compound	space group	case	method	remark	result
titanium carbide/H-terminated diamond(111) Schottky junction	-	-	ML-r²SCAN with HSE06 band edges	this method failed a lab check	Schottky barrier to the conduction band 4.8 eV
AlFeTe₃	Pna2₁, no. 33	-	ML-r²SCAN+U and HSE06	-	optical dielectric constant 10
HfSc₂CaO₆	R3, no. 146	-	ML-r2SCAN meta-GGA	-	ε_s 17
MoNbBaKO₆	Fddd, no. 70	-	ML-r2SCAN meta-GGA	-	estimated energy gap 0.0 eV
ZrFr₂Si₃O₉	P6₃/m, no. 176	point defect V(O)	ML-r²SCAN with HSE06 band edges	further charges may be stable	trap level E_t − E_v (0/1-) 6.2 eV
Pd₃Si₂	Cmcm, no. 63	-	ML-r2SCAN meta-GGA	-	formation enthalpy -0.5 eV/atom
HfSbS₄ bilayer	-	-	ML-r²SCAN+rVV10	this method failed a lab check	separation energy per unit area 0.29 J/m²
Au₃Ba in contact with a-ZrO₂	-	-	ML-r2SCAN meta-GGA	a learned potential made the glass; this method failed a lab check	gate electrode EWF 3.6 eV
dimolybdenum nitride/silicon(001) Schottky junction	-	-	ML-r²SCAN with HSE06 band edges	this method failed a lab check	Schottky barrier to the conduction band 0.6 eV
amorphous Lu39Si37Ni24 oxide	-	-	ML-r2SCAN meta-GGA	a learned potential made the glass	static relative permittivity ε_r 10
fcc Pt	-	dilute-limit Ru incorporation	ML-r2SCAN meta-GGA	-	heat of solution ΔH_sol from the pure element -0.1 eV
amorphous SiO2/HfO2 with an oxide layer of 50% Li and 50% Ta, at 10.9×10¹⁴ cations/cm²	-	-	ML-r2SCAN meta-GGA	a learned potential made the glass; this method failed a lab check; the HfO2 is largely crystalline	ΔVt -0.63 V